According to ML-hybrid DFT (HSE06), the (001) surface of AlSi3GeB6 (Cmce) (from the bulk band edges) has an ionization energy of 5.25 eV.

According to ML-hybrid DFT (HSE06), the (001) surface of TlPS2 (C2/c) (from the bulk band edges) has an ionization energy of 5.60 eV.

At the ML-hybrid DFT (HSE06) level, the CaNd2Y4O10 (1 0 0) surface (P2_1) (from the bulk band edges) (remark: 4f levels left out) shows an ionization energy of 5.69 eV.

At the ML-r2SCAN+rVV10 level, the (112) surface of GeSbAuS4 (P21) (from the bulk band edges) shows an ionization energy of 6.16 eV.